Estimated by a model fitted to DFT

surrogate r2SCAN gives Na(i) migration in monoclinic zirconium(IV) oxide in P21/c (singly positive) a migration barrier of 2.33 eV.